Estimates for ideal, clean interfaces

Q: What does ML-estimated r2SCAN+rVV10 give for C2/m TaAs2(20-1) on Pnma Ni2Si(101)?
A: The interfacial work of separation is 2.5 J m⁻².

Q: What does ML-estimated r2SCAN+rVV10 give for V(110)/Ta2C(01−12) (remark: this method has passed no lab check, and failed one on pairs that react)?
A: The interfacial work of separation is 4.6 J m⁻².

Task: estimate the ML-estimated r2SCAN+rVV10 result for Fddd TiSi2(010) on R-3m Sr3V2O8(0001) (remark: this method failed a lab check: work of separation).
Answer: interfacial work of separation 1 J m⁻²

Q: What does ML-estimated r2SCAN+rVV10 give for Zr3O(11-23) [R-3c]/DyH2(111) [Fm-3m]?
A: The interfacial work of separation is 2 J m⁻².

Q: What does ML-estimated r2SCAN+rVV10 give for KAlF4(102) [P4/mbm]/LiNbO2(0001) [P63/mmc]?
A: The interfacial work of separation is 0.7 J m⁻².

Task: estimate the ML-estimated r2SCAN+rVV10 result for IrO2(100) [P42/mnm]/BeO(10-10) [P63mc] (remark: this method failed a lab check: work of separation).
Answer: interfacial work of separation 2 J m⁻²

Task: estimate the ML-estimated r2SCAN+rVV10 result for PdTe(0001) [P63/mmc]/NbIr3(111) [Pm-3m].
Answer: interfacial work of separation 3.1 J m⁻²

Q: What does ML-estimated r2SCAN+rVV10 give for V(100) [Im-3m]/Ag2F(01-11) [P-3m1]?
A: The interfacial work of separation is 3.1 J m⁻².

Task: estimate the ML-estimated r2SCAN+rVV10 result for MgTi2O5(110) [Cmcm]/HfO2(010) [Pbca].
Answer: interfacial work of separation 2 J m⁻²

Q: What does ML-estimated r2SCAN+rVV10 give for ScGe2(001) [Cmcm]/ScRh3(100) [Pm-3m]?
A: The interfacial work of separation is 4.6 J m⁻².

Q: What does ML-estimated r2SCAN+rVV10 give for ZrO2(111) [Fm-3m]/InAs(100) [F-43m]?
A: The interfacial work of separation is 0.6 J m⁻².

Task: estimate the ML-estimated r2SCAN+rVV10 result for Li(100) [Im-3m]/NaN3(01-12) [R-3m] (remark: this method failed a lab check: work of separation).
Answer: interfacial work of separation 0.6 J m⁻²

Task: estimate the ML-estimated r2SCAN+rVV10 result for Cmcm NiB(010) on Pnnm CuSe2(010).
Answer: interfacial work of separation 1.1 J m⁻²

Q: What does ML-estimated r2SCAN+rVV10 give for HfO2(110) [Fm-3m]/ZrO2(110) [Pca21]?
A: The interfacial work of separation is 3.8 J m⁻².

Task: estimate the ML-estimated r2SCAN+rVV10 result for TiB(101) [Pnma]/Pd(111) [Fm-3m].
Answer: interfacial work of separation 5.1 J m⁻²

Task: estimate the ML-estimated r2SCAN+rVV10 result for La2Si2O7(011) [P21/c]/Rb2S(110) [Fm-3m].
Answer: interfacial work of separation 1 J m⁻²